η-Ni3Mo3C was studied in ML-r²SCAN, where its modulus of rigidity (G) equals 125 GPa.
Mg5AuGa4 [P4/mmm] was studied in ML-r²SCAN, where its modulus of rigidity (G) equals 18 GPa.
Within ML-r²SCAN, ordered Ba2Ca2Mg0.5Zn0.5O5 [P-1] is found to have a modulus of rigidity (G) of 46 GPa.
Ni3Cr4Mn2Te18 [P-4b2] was studied in ML-r²SCAN, where its modulus of rigidity (G) equals 14 GPa.
Within ML-r2SCAN+U, ZrCu2Ce6O16 [Fddd] is found to have a modulus of rigidity (G) of 71 GPa.
Within ML-r²SCAN, IrZr6Sb2 [P-62m] is found to have a modulus of rigidity (G) of 65 GPa.
Within ML-r²SCAN, Ni2H2SeSO7 [P-3m1] is found to have a modulus of rigidity (G) of 30 GPa.
Within ML-r²SCAN, Zr3Ga5Te2 [C2/m] is found to have a modulus of rigidity (G) of 48 GPa.